A fitted model's guesses for possibly hypothetical materials.

compound; theory; remark; Schottky barrier Φ_n [eV]
TiO₂(101) (P4₂/mnm) with a Pt(111) overlayer; ML-r²SCAN+rVV10 with HSE06 band edges; this method failed a lab check; 1.06
GaAs(110) with an AuZn(110) overlayer; ML-r²SCAN+rVV10 with HSE06 band edges; this method failed a lab check; 0.75
P63/mmc Co(0001) on P-3m1 CaZn2P2(10-11); ML-r²SCAN+rVV10 with HSE06 band edges; this method failed a lab check; 0.66
CdSnAs₂(110) with a Nb₃B₂(100) overlayer; ML-r²SCAN+rVV10 with HSE06 band edges; this method failed a lab check; -0.23